These calculated values have been blurred a little, so none is exact

[approximate r2SCAN] ZnTe (F-43m), interstitial chromium diffusion, zinc-blende, charge +1, unpaired electrons: 5: hopping barrier for long-range diffusion (in all three dimensions) = 0.25 eV
[approximate HSE06] Hf0.5Zr0.5O2 in hafnia's polar orthorhombic form, with Hf and Zr in alternate (001) planes, complex of an O vacancy and a vacancy on the Zr site (remark: the host may rearrange around v_O–v_Zr(+1); the host may rearrange around v_O–v_Zr(0)): transition level for +1/0 relative to the VBM = 1.39 eV
[approximate HSE06] anatase (TiO2), F replacing an O atom next to a V_Ti vacancy (remark: the host may rearrange around v_Ti(0)): pair binding energy for a Fermi level at mid-gap = 0.69 eV
[approximate HSE06] β-Ga2O3, Zn substituting for Ga beside In in place of one Ga atom: equilibrium binding energy at the conduction band's bottom = 0.35 eV